These calculated values have been blurred a little, so none is exact

At the approximate hybrid DFT (HSE06) level, N on O's site next to interstitial Cu in monoclinic HfO2 (P21/c) (remark: the host may rearrange around N_O–Cu_i(-2)) shows a (0/2-) defect level above the top of the valence band of 5.14 eV. According to approximate hybrid DFT (HSE06), a defect pair of a hydrogen interstitial and a lattice vacancy in c-Si has a (0/-) defect level above the top of the valence band of 0.62 eV. At the approximate hybrid DFT (HSE06) level, a defect pair of the oxygen vacancy and a niobium-for-zirconium substitution in baddeleyite (ZrO2) shows a (3+/2+) defect level above the top of the valence band of 3.12 eV. At the approximate hybrid DFT (HSE06) level, C on N's site next to a vacancy of B in BN (F-43m) (remark: C_N–v_B(-3) may not be converged; C_N–v_B can rearrange into a lower defect) shows a (2-/3-) defect level above the top of the valence band of 4.59 eV.